ML estimates for materials that may not exist

Calculations on LuEr7K16Cl40 in Cm with ML-HSEsol (remark: 4f levels left out) yield a predicted energy gap of 6.28 eV.
With ML-HSE06 hybrid DFT, we obtain for MgNiIrRuCl12 in P4mm a predicted energy gap of 1.15 eV.
Calculations on InMnYO5 in P21/c with ML-HSE06 hybrid DFT yield a predicted energy gap of 3.21 eV.
Calculations on C4H10O6Zn in C2/c with ML-HSE06 hybrid DFT yield a predicted energy gap of 6.97 eV.